Machine-learning estimates (not simulated directly):

We ran ML-HSE06 + SOC on Al0.0625Ga0.9375N/Mg0.125Zn0.875O on InN(0001) (remark: this method failed a lab check) and found that its hole barrier from the first layer into the second is 0.15 eV. When H at an interstitial site in Ag1 Li4 O13 Sc3 W2 [P1] is calculated with ML-r2SCAN with HSE06 band edges (remark: further charges may be stable), the transition level above valence band (+1/0) is 2.87 eV. We ran ML-r2SCAN on the (010) surface of CdIn4As4S [Pmn21] and found that its ionization energy is 5.10 eV. When Cr1 Ge2 Mn1 [P2_1/m] is calculated with ML-r2SCAN, the plasma frequency is 2.45 eV. When Sn1 Sr2 [P-62m] is calculated with ML-r2SCAN, the shear modulus is 18.0 GPa. We ran ML-r2SCAN on N9 Ru7 [Fd-3m] and found that its bulk modulus is 297 GPa. When a (10-11) slab of Chevrel-phase Mo3S4 is calculated with ML-r2SCAN, the adsorption energy of C by r2SCAN is 3.64 eV. We ran ML-r2SCAN on lithium fluoride (LiF) [P6_3mc] and found that its formation energy is -3.16 eV per atom. When a Co-on-Ga substitution in Rh2O3(II)-type gallium oxide (at the chemical potential limit most favorable to the defect) is calculated with ML-r2SCAN with HSE06 band edges (remark: further charges may be stable), the formation energy with Fermi level in mid gap is 0.74 eV. We ran ML-HSE06 on Cs2HgGeTe4 [C2/c] and found that its estimated band gap is 1.14 eV. When the In0.0625Al0.6875Ga0.25N–Ga0.5625Al0.4375N heterointerface, (0001) orientation, at the in-plane lattice constant of Al0.1875Ga0.8125N is calculated with ML-HSE06 + SOC (remark: this method failed a lab check), the hole barrier from the first layer into the second is -0.10 eV. We ran ML-r2SCAN on Cu3 Ni3 Pb2 Sr1 Zn7 [R-3m] and found that its estimated band gap is 0.00 eV. When Ba2MnTeO6 [P63/m] is calculated with ML-r2SCAN+U, the bulk modulus is 105 GPa. We ran ML-HSE06 on a Rh-on-Te substitution in Se2 Te1 [R-3m] (remark: further charges may be stable) and found that its transition level above valence band (0/-1) is 0.09 eV. We ran ML-r2SCAN on Gd12Ga3Ir10Pd6Rh5 [P3m1] and found that its formation energy is -0.81 eV per atom. When amorphous SiO2/HfO2 with an oxide layer of 75% Ti and 25% Ca is calculated with ML-r2SCAN (remark: a learned potential made the glass; this method failed a lab check; the HfO2 is largely crystalline), the threshold shift is -0.266 V. When the Ti3Au/Ge(111) interface is calculated with ML-r2SCAN with HSE06 band edges (remark: this method failed a lab check), the electron barrier is 0.46 eV. We ran ML-r2SCAN on MnFeBi4B4O14 [Cc] and found that its electron effective mass is 1.74 electron masses. We ran ML-DD-RSH-CAM on a Cl-on-Se substitution in H2 Na4 S2 Sc2 Se5 Zn3 [P-1] (remark: further charges may be stable) and found that its transition level above valence band (+1/0) is 2.96 eV. We ran ML-r2SCAN on Nb3AsS6 [P63/mcm] and found that its bulk modulus is 71 GPa. We ran ML-r2SCAN+rVV10 on As1 Ru1 Si1 [P4/nmm] and found that its estimated band gap is 0.00 eV. When non-crystalline (Al2O3)0.212(ZnO)0.279(SrO)0.267(SiO2)0.242 is calculated with ML-r2SCAN (remark: a learned potential made the glass), the static dielectric constant is 9.1. When Al with Br in solid solution (450 K) is calculated with ML-r2SCAN, the free energy of segregation to grain boundaries is -1.65 eV. We ran ML-r2SCAN on Ca1 Ge2 Rh2 [P4/nmm] and found that its plasma frequency is 4.05 eV. We ran ML-r2SCAN+rVV10 on cubic Na2Te(110) on top of trigonal Pr2O3(0001), fit 2 (remark: this method failed a lab check) and found that its work of separation is 0.54 J/m². When O1 Si1 Ti4 [I4_1md] is calculated with ML-r2SCAN, the phonon-limited resistivity at 300 K is 40.8 μΩ cm. When antisite Na on the Ti sublattice in Na1 O5 Pa1 Ti1 [C2/c] is calculated with ML-r2SCAN with HSE06 band edges (remark: further charges may be stable), the transition level above valence band (+1/0) is 1.40 eV. We ran ML-r2SCAN on amorphous Nb77Sc17B6 oxide (remark: a learned potential made the glass) and found that its static dielectric constant is 21.3. We ran ML-r2SCAN with HSE06 band edges on the NbCo2Ga/F-terminated diamond(001) interface (remark: this method failed a lab check) and found that its electron barrier is 1.06 eV. When GdBeC [R-3m] is calculated with ML-r2SCAN, the phonon-limited resistivity at 300 K is 28.4 μΩ cm. We ran ML-r2SCAN+U, with PBEsol+U's ε∞ on Be19 Fe1 S20 [P4_2/mmc] and found that its static dielectric constant is 7.9. We ran ML-r2SCAN+rVV10 on a (021) slab of Bi3 In1 Se6 [Cmc2_1] and found that its surface energy is 0.38 J/m².